formula, space group, case, method, remark, result
Ti-Zr-Rh compound Ti2Zr2Rh, I4/mmm, -, ML-r2SCAN meta-GGA, -, shear modulus μ 51 GPa
CrSBr(001) (Pmmn)/CoF2(100) (P4_2/mnm) heterojunction, -, -, ML-r²SCAN+rVV10 with HSE06 band edges, -, hole barrier from the film into the substrate 1.0 eV
Zn(0001)/BaO-terminated BaTiO3(001) interface, -, -, ML-r²SCAN+rVV10 with HSE06 band edges, -, Schottky barrier Φ_n 1.0 eV
Bi2Mn2O7 (bismuth manganese oxide), Fd-3m, -, ML-r2SCAN meta-GGA, -, bulk modulus K 190 GPa
(211)-oriented SiS2 surface, Ibam, -, ML-r²SCAN+rVV10, -, E_vac − E_VBM 6.5 eV
NdSI, P4/nmm, -, ML-r²SCAN+rVV10, without LO-TO splitting, highest Γ-point phonon frequency 304 cm^-1
CaP3O8, Cm, -, ML-r²SCAN+U and HSE06, -, optical dielectric constant 2.4
Sr5Pb2O8, Immm, -, ML-r2SCAN meta-GGA, -, estimated band-gap energy 1.0 eV
Pb4ZnF10 (lead zinc fluoride), I4/m, -, ML-r²SCAN+U, without LO-TO splitting, highest Γ-point phonon frequency 391 cm^-1
SrP3 (strontium phosphide), C2/m, "neutral phosphorus monovacancy (V_P), P-rich conditions", ML-r2SCAN meta-GGA, -, formation energy 1.2 eV
La3Au3Bi4, I-43d, interstitial H, ML-DD-RSH-CAM, further charges may be stable, (+/0) charge transition level above the VBM 0.6 eV
Fe2CoB (iron cobalt boride), I-4, -, ML-r2SCAN meta-GGA, -, estimated band-gap energy 0.0 eV
nickel containing dissolved molybdenum at 850 kelvin, -, -, ML-r2SCAN meta-GGA, -, free energy change per solute atom on segregation from the bulk to grain boundaries -0.3 eV
NbMo4As3O16, P21/c, -, ML-r2SCAN meta-GGA, -, static dielectric constant 14
ScTi2Nb2Al3Pd4, P1, -, ML-r2SCAN meta-GGA, -, ΔH_f -0.6 eV atom⁻¹
Sr4HfTi3O12, I4mm, "Sr migration by the interstitial mechanism, charge: 2, path: the easiest", ML-HSE06 on a learned potential's paths, -, migration barrier E_m 0.6 eV